A fitted model's guesses for real and hypothetical materials (not simulated directly).

[ML-r²SCAN] YMgAuO3 [P21/c]: static dielectric constant κ = 12.8
[ML-r²SCAN] Fe3Ir [P4/mmm], (101) surface: surface energy = 2.72 J m-2
[ML-r²SCAN] crystalline V3WN4 on amorphous ZrO2 (remark: a learned potential made the glass): work of adhesion Wad for rigid separation = 2.13 J m-2
[ML-r²SCAN] Ba-doped W at 600 K: grain boundary segregation free energy = -3.08 eV
[ML-r²SCAN] trigonal In4Ga2O9 [P-3c1, #165]: effective mass of holes = 3.4 m₀
[ML-r²SCAN] hexagonal AlCa3Na3N4 [P63mc, #186], (11-20) surface, from the bulk band edges: ionisation energy = 2.03 eV
[ML-r²SCAN] orthorhombic SnAu6Cu [Ama2, #40], (010) surface: surface energy = 0.75 J m-2
[ML-r²SCAN] amorphous Mg48Y45Si7 oxynitride with 29% N (remark: a learned potential made the glass): zero-frequency dielectric constant = 15.9
[ML-r²SCAN+rVV10] P-3m1 Sb2Te(0001) on Cmcm VB(111) (remark: this method failed a lab check): work of separation = 1.42 J m-2
[ML-r²SCAN] trigonal MoW2N5 [P3, #143], (11-20) surface: surface energy = 2.66 J m-2
[ML-r²SCAN] a-SiO2/(Ta,Te)Ox/a-HfO2 (Ta:Te = 75:25 in the interlayer) (remark: a learned potential made the glass; this method failed a lab check; the HfO2 is largely crystalline): threshold-voltage change (ΔVTH) = -0.527 V
[ML-r²SCAN and r²SCAN+rVV10] ZnSn2PbF8 [P21/c]: static dielectric constant κ = 17.8
[ML-r²SCAN and r²SCAN+rVV10] CuGaTeS [Cc]: static dielectric constant κ = 11.9
[ML-r²SCAN] triclinic W12RuAl7O48 [P1, #1]: compression modulus = 40.0 GPa
[an ML model of a learned potential] amorphous Si76Ta24 oxide: density = 3.36 g cm⁻³
[ML-HSE06] tetragonal BeRhP [P4/nmm, #129]: estimated band-gap energy = 0.00 eV
[ML-r²SCAN+U] rhombohedral AgCu2Co3O6 [R-3m, #166]: me* = 0.90 m₀
[ML-HSE06] orthorhombic AlH6P3O12 [Immm, #71]: estimated band-gap energy = 7.73 eV
[an ML model of a dielectric-dependent hybrid + spin-orbit coupling] NaNbO3–SrZrO3 heterointerface (substrate: SrTiO3(001)) (remark: this method failed a lab check): valence band discontinuity ΔEv (positive if higher in the first layer) = 0.33 eV
[ML-r²SCAN] amorphous Y51Ba49 oxynitride with 44% N (remark: a learned potential made the glass): zero-frequency dielectric constant = 19.9
[ML-r²SCAN with hybrid band edges] Al0.7Ge0.3O1.2N0.3/4H-SiC gate stack (remark: a learned potential made the glass; this method failed a lab check): electron barrier height = 0.27 eV
[an ML model of a dielectric-dependent hybrid + spin-orbit coupling] Sr0.5Ca0.5TiO3–KTaO3 heterointerface (substrate: LaScO3(001)) (remark: this method failed a lab check): conduction band discontinuity ΔEc (positive if higher in the second layer) = -0.05 eV
[ML-HSE06 + spin-orbit coupling] GaAs0.5P0.5–AlAs0.25P0.75 heterointerface (substrate: AlAs0.25P0.75(110)) (remark: this method failed a lab check): valence band discontinuity ΔEv (positive if higher in the first layer) = 0.74 eV
[ML-r²SCAN+rVV10 with HSE06 band edges] Al(001)/SrO(001) stack: Schottky barrier height for electrons = 1.36 eV